Neural-network predictions (not calculations).

We ran ML-r2SCAN+rVV10 on rhombohedral Na2TeI6 [R-3, No. 148] and found that its mh is 2.33 m_0. We ran ML-r2SCAN on cubic Co4CrHf(210) surface [F-43m, No. 216] and found that its vacuum work function is 4.20 eV. When amorphous 73.4ZnO-26.6In2O3 (mol%) is calculated with ML-r2SCAN+rVV10 (remark: a learned potential made the glass), the mass per unit volume is 6.24 g cm⁻³. We ran an ML model of a learned potential on amorphous Mg50Si50 oxynitride with 18% N and found that its density (d) is 2.73 g cm⁻³. When a dilute La solute in Co [P63/mmc] is calculated with ML-r2SCAN, the dissolution energy from the elemental solute is 3.48 eV. We ran ML-r2SCAN+rVV10 with HSE06 band edges on the CuZn(110)/Si2N2O(110) interface and found that its n-SBH is 4.17 eV. We ran an ML model of a dielectric-dependent hybrid + spin-orbit coupling on the interface of AgTaxNb1−xO3 (x = 0.75) with PbTiO3 (substrate: LaInO3(001)) (remark: this method failed a lab check) and found that its barrier height for holes going from the first layer to the second layer is -0.40 eV. When the CuZn(110)/Al-terminated Ta2AlC(0001) interface is calculated with ML-r2SCAN+rVV10 (remark: this method failed a lab check), the interface separation energy is 3.06 J m⁻². When trigonal Zn3Ti4Lu4O17 [P3, No. 143] is calculated with ML-r2SCAN, the shear modulus μ is 73 GPa. When monoclinic Sr5RaO6 [C2/m, No. 12] is calculated with ML-r2SCAN (remark: without LO-TO splitting), the top zone-centre optical mode is 427 cm^-1. We ran ML-r2SCAN on triclinic SeIn2N2 [P-1, No. 2] and found that its direction-averaged phonon thermal conductivity of the isotopically pure crystal at room temperature from the Boltzmann transport equation with r2SCAN is 4.4 W/m·K. We ran ML-r2SCAN with HSE06's shift on amorphous Mg76La12Sr12 oxynitride with 5% N (remark: a learned potential made the glass; this method failed a lab check) and found that its predicted Eg (Tauc) is 3.85 eV. When triclinic C19H15FeNO3 [P-1, No. 2] is calculated with ML-HSE06, the predicted band gap is 3.47 eV. When orthorhombic ZnCo3Mo2PPt4 [Pmm2, No. 25] is calculated with ML-r2SCAN, the bulk elastic modulus is 224 GPa. When an arsenic dopant on an antimony site (AsSb) in tetragonal InSbTe4 [I-4, No. 82] (in the growth that favours it most) is calculated with ML-r2SCAN+rVV10 with HSE06 band edges (remark: further charges may be stable), the defect formation energy with EF halfway between the VBM and CBM is 0.10 eV. When tetragonal Zn4Ru5Hf [P4/mmm, No. 123] is calculated with ML-r2SCAN, the Drude plasma frequency is 5.29 eV.